* CaMg₂Bi₂(10-11) (P-3m1) on a Li₂PdO₂(001) (Immm) substrate: ML-r2SCAN+rVV10 with HSE06 band edges valence offset (film less substrate) 2.82 eV
* CaSnO₃(010) (Pnma) on a LiI(100) (Fm-3m) substrate, coincidence cell 2: ML-r2SCAN+rVV10 with HSE06 band edges valence offset (film less substrate) -1.92 eV